Surrogate-model predictions (not calculations):

compound  space group  theory  mean electron effective mass [electron masses]
Rb₃Mg₃H₁₁  Pmmm, no. 47  ML-DFT (r2SCAN)  0.61